These calculated values have been blurred a little, so none is exact

formula & symmetry & system & theory & remark & result \\
\hline
w-AlN & - & Hf on Al's site next to Zr on Al's site & approximate HSE06 & - & binding energy for E_F pinned at the conduction band's bottom 1.38 eV \\
monoclinic HfO2 & - & La_Hf substitution paired with a W_Hf substitution & approximate HSE06 & - & transition level above valence band (+2/+1) 0.56 eV \\
β-Ga2O3 & - & Fe on the Ga sublattice with the In-on-Ga substitution as its nearest neighbour & approximate HSE06 & - & binding energy (positive if they attract) (Fermi level at the conduction band's bottom) -0.26 eV \\
BN & - & C atom at an interstitial site in charge state 0, zinc-blende & approximate r2SCAN & - & migration energy (in all three dimensions) 2.09 eV \\
low quartz (SiO2) & - & B_Si-Na_i pair & approximate HSE06 & - & transition level below conduction band (+1/0) 6.69 eV \\
SnO & - & interstitial Ta atom [+3], tetragonal & approximate HSE06 & r2SCAN's barrier changed by +0.70 eV from the smaller supercell to the larger, so it may not be converged in the cell's size & migration enthalpy (within the (0 0 1) plane) 1.69 eV \\
monoclinic ZrO2 & - & Ti_Zr substitutional defect and a single Ge atom replacing Zr on neighbouring sites & approximate HSE06 & - & pair binding energy at total charge +1 0.17 eV \\
hexagonal La2O3 & P-3m1 & nearest-neighbour pair of Hf at a site normally held by La and Hf occupying one La site & approximate HSE06 & - & transition level above valence band (0/-2) 4.75 eV \\
Pt & Fm-3m & ruthenium migration by the vacancy mechanism, fcc, on Pt's site, paired with a vacancy of Pt & approximate r2SCAN & The final single points moved r2SCAN's barrier by -0.27 eV, so it depends on the k-points, or on which electronic state a run finds & migration energy (in all three dimensions) 1.83 eV \\
diamond & - & Sn on C's site next to a vacancy of C & approximate HSE06 & - & stabilization energy of the pair in Sn_C(0) + v_C(+1) → Sn_C–v_C(+1) 9.26 eV \\
α-Ge & - & complex of a vacancy on the Ge site and interstitial F & approximate HSE06 & - & binding energy (positive if they attract) (between neutral defects) 1.86 eV \\
silicon & - & In_Si-Sb_Si complex & approximate HSE06 & - & binding energy (positive if they attract) (In_Si(-1) + Sb_Si(+1) → In_Si–Sb_Si(0)) 0.23 eV \\